Estimated by a model fitted to DFT

[surrogate r²SCAN+rVV10] P42/mnm ZnF2(110) with an I-42d AgGaS2(110) overlayer: W_sep = 0.64 J/m2